Rough figures, taken from calculations and perturbed at random

Task: estimate the approximate HSE result for a substitutional Sc impurity at the Hf site next to a substitutional S impurity at the O site (Sc<sub>Hf</sub>–S<sub>O</sub>) in monoclinic HfO<sub>2</sub> (remark: a level of S_O–Sc_Hf may be missing).
Answer: (+/-) level relative to the valence band maximum 2.1 eV